ML estimates:

Crystal & Symmetry & System & Method & Remark & Result \\
\hline
interface of AlAs with Si$_{1-x}$Ge$_{x}$ (x = 0.65625), (001) orientation, at the in-plane lattice constant of Si$_{0.5}$Ge$_{0.5}$ & - & - & ML-HSE06 + SOC & this method failed a lab check & E$_{v}$(first layer) - E$_{v}$(second layer) -0.85 eV \\
glassy gallium potassium oxide (Ga$_{0.72}$K$_{0.28}$O$_{1.22}$) & - & - & ML-DFT-r2SCAN & a learned potential made the glass & ε$_{s}$ 9.4 \\
hexagonal Au$_{3}$Co & P6$_{3}$/mmc & - & ML-DFT-r2SCAN & - & modulus of rigidity 27.9 GPa \\
fcc Co (100)/orthorhombic BaZnOS (010) & - & - & ML-r²SCAN+rVV10 & this method failed a lab check & work per unit area to separate the interface into two free surfaces 1.08 J/m2 \\
orthorhombic Sn$_{5}$Rh$_{3}$Li & Pbcm & - & ML-DFT-r2SCAN & - & K$_{0}$ 106 GPa \\
amorphous Ga34K29Pb20Te17 oxide & - & - & ML-r²SCAN with HSE06's shift & a learned potential made the glass; this method failed a lab check & predicted optical band gap (Tauc) 3.31 eV \\
MgB2O4 & C222 & - & ML-DFT-r2SCAN & - & ε$_{elec}$ from r2SCAN 2.88 \\
orthorhombic titanium pyrophosphate (TiP$_{2}$O$_{7}$) & Pnnm & - & ML-DFT-HSE06 & - & predicted bandgap energy 4.30 eV \\
trigonal barium calcium carbonate (BaCa(CO$_{3}$)$_{2}$) & P321 & Cl-on-O substitution (Cl$_{O}$) & ML-r²SCAN with HSE06 band edges & further charges may be stable & (0/1-) thermodynamic transition level above the valence band edge 3.56 eV \\
monoclinic W$_{2}$InTlO$_{8}$ & C2/c & antisite W on the In sublattice (W$_{In}$) & ML-DFT-HSE06 & further charges may be stable & (1+/0) thermodynamic transition level above the valence band edge 3.33 eV \\
monoclinic Al$_{2}$SrBa$_{2}$P$_{4}$ & C2/m & - & ML-r²SCAN and r²SCAN+rVV10 & - & low-frequency dielectric constant 15.9 \\
InClO4·3H2O & P63mc & - & ML-r²SCAN and r²SCAN+rVV10 & - & low-frequency dielectric constant 5.58 \\
interface of β-(Al$_{x}$Ga$_{1-x}$)$_{2}$O$_{3}$ (x = 0.75) with β-Ga$_{2}$O$_{3}$, (001) orientation, at the in-plane lattice constant of β-Al$_{0.25}$Ga$_{1.75}$O$_{3}$ & - & - & an ML model of a dielectric-dependent hybrid + SOC & this method failed a lab check & E$_{v}$(first layer) - E$_{v}$(second layer) -0.26 eV \\
hexagonal Zn$_{2}$MgN$_{2}$(10-10) surface & P6$_{3}$/mmc & - & ML-DFT-r2SCAN & - & surface energy per unit area 1.19 J/m2 \\
monoclinic Ba$_{9}$As$_{2}$Se$_{6}$(10-1) surface & P2 & from the bulk band edges & ML-DFT-r2SCAN & - & E$_{vac}$ − E$_{VBM}$ 3.34 eV \\
PtSi$_{3}$ gate on amorphous ZrO$_{2}$ & - & - & ML-DFT-r2SCAN & a learned potential made the glass; this method failed a lab check & effective metal work function 3.87 eV \\
tetragonal Ga$_{2}$Gd$_{4}$O & I4/mmm & - & ML-DFT-r2SCAN & - & modulus of rigidity 37.7 GPa \\
cubic Ca$_{3}$BiN (110)/cubic GaP (100) & - & - & ML-r²SCAN+rVV10 & this method failed a lab check & work per unit area to separate the interface into two free surfaces 1.34 J/m2 \\
monoclinic CuSiP$_{6}$·2H$_{2}$O & P2$_{1}$/c & - & ML-DFT-r2SCAN & - & conduction-band effective mass 2.20 mₑ \\
NbSe$_{2}$–ML WSe$_{2}$ interface & - & - & ML-r²SCAN+rVV10 & - & W$_{ad}$ (unrelaxed) 0.32 J/m2 \\
hexagonal ordered ScAs$_{0.5}$P$_{0.5}$(10-12) surface & P6$_{3}$/mmc & - & ML-r²SCAN+rVV10 & - & work function Φ 3.32 eV \\
Mg3La on AlSb(001) & - & - & ML-DFT-r2SCAN & - & interfacial energy σ -0.51 J/m2 \\
triclinic Al$_{2}$Sm$_{4}$O$_{9}$ & P-1 & - & ML-DFT-r2SCAN & - & ΔE$_{f}$ -3.62 eV per atom \\
Re3Co on amorphous SiO2 & - & - & ML-DFT-r2SCAN & a learned potential made the glass; this method failed a lab check & effective metal work function 4.35 eV \\